Neural-network predictions (not simulated directly):

ML-r²SCAN run on Sr3YBS6 (space group P21/m, monoclinic) finished: effective mass of a hole (m*_h) = 1.34 m₀
ML-r²SCAN run on Rb3Rh2I9 (space group P3121, trigonal) finished: effective mass of a hole (m*_h) = 2.88 m₀
ML-r2SCAN+U+rVV10 run on WCl5 (space group P-1) finished: effective mass of a hole (m*_h) = 6.3 m₀
ML-r2SCAN+rVV10 run on MgB4O7 (space group P6122, hexagonal) finished: effective mass of a hole (m*_h) = 3.6 m₀
ML-r²SCAN run on La12TaSb3O28 (space group C2/m) finished: effective mass of a hole (m*_h) = 6.5 m₀
ML-r2SCAN+U run on CoSbAsO6 (space group P-31c, trigonal) finished: effective mass of a hole (m*_h) = 7.4 m₀
ML-r2SCAN+rVV10 run on Rb3Tl2FeBr6 (space group C2/m, monoclinic) finished: effective mass of a hole (m*_h) = 5.9 m₀
ML-r²SCAN run on YGeTe3 (space group P-31m) finished: effective mass of a hole (m*_h) = 0.71 m₀
ML-r²SCAN run on P6O13 (space group P21/m, monoclinic) finished: effective mass of a hole (m*_h) = 3.16 m₀
ML-r²SCAN run on Sm4VBi4Cl2O12F3 (space group P1) finished: effective mass of a hole (m*_h) = 3.07 m₀
ML-r2SCAN+rVV10 run on B12H10Li2N4O10 (space group P21/m) finished: effective mass of a hole (m*_h) = 4.6 m₀
ML-r²SCAN run on LaPr3TlAuO9 (space group Ia-3, cubic) finished: effective mass of a hole (m*_h) = 3.2 m₀
ML-r²SCAN run on SrBe2ZnGeN4 (space group Cc, monoclinic) finished: effective mass of a hole (m*_h) = 1.32 m₀
ML-r2SCAN+rVV10 run on CuC10N2H6I4Br2 (space group P-1, triclinic) finished: effective mass of a hole (m*_h) = 7.2 m₀
ML-r2SCAN+rVV10 run on H20C19N4O5 (space group R-3) finished: effective mass of a hole (m*_h) = 11.8 m₀
ML-r²SCAN run on Li2In2W3TeO16 (space group Pm) finished: effective mass of a hole (m*_h) = 4.9 m₀
ML-r2SCAN+U run on Na2NiF5 (space group P4/mmm, tetragonal) finished: effective mass of a hole (m*_h) = 2.91 m₀
ML-r²SCAN run on CaCd2AsP (space group P3m1, trigonal) finished: effective mass of a hole (m*_h) = 0.41 m₀
ML-r²SCAN run on CaLa6Ti6Si5O32 (space group Cmc21, orthorhombic) finished: effective mass of a hole (m*_h) = 6.5 m₀
ML-r2SCAN+rVV10 run on K2H5AuC6Cl8 (space group I4/mmm) finished: effective mass of a hole (m*_h) = 2.45 m₀
ML-r²SCAN run on CsCuF5 (space group Immm) finished: effective mass of a hole (m*_h) = 0.50 m₀
ML-r²SCAN run on Ba3W2O9 (space group I213, cubic) finished: effective mass of a hole (m*_h) = 9.1 m₀
ML-r²SCAN run on Al16C8SeS7 (space group I-4, tetragonal) finished: effective mass of a hole (m*_h) = 1.35 m₀
ML-r²SCAN run on Sr5I2O12 (space group Pnma, orthorhombic) finished: effective mass of a hole (m*_h) = 6.4 m₀